These calculated values have been blurred a little, so none is exact

According to approximate HSE06, the N_O–Ta_Hf complex in HfZrO4 (Pc, No. 7) (compositionally ordered alloy) has a transition level ε(2+/0) measured from the VBM of 1.34 eV. At the approximate HSE06 level, Ga on Mg's site next to Sc on Mg's site in MgO (Fm-3m) shows an acceptor ionization energy (0/1-) of 5.69 eV.